Q: What does ML-r²SCAN+rVV10 give for glassy Al₀.₄₃Ge₀.₃₆Hf₀.₂₁O₁.₇₈₅ (remark: a learned potential made the glass)?
A: The Young's modulus is 118 GPa.

Q: What does ML-r2SCAN give for non-crystalline Co₁₈Fe₅₆Nb₂₆ (remark: a learned potential made the glass; the modulus is about 15% above a fully relaxed glass's)?
A: The Young's modulus is 144 GPa.

Q: What does ML-r²SCAN+rVV10 give for glassy Nb₉₂O₈ (ρ = 2.897 g/cm³) (remark: a learned potential made the glass)?
A: The Young's modulus is 183 GPa.

Task: estimate the ML-r²SCAN+rVV10 result for glassy Li₄₅Si₅₅ (ρ = 1.868 g/cm³) (remark: a learned potential made the glass).
Answer: Young's modulus 55 GPa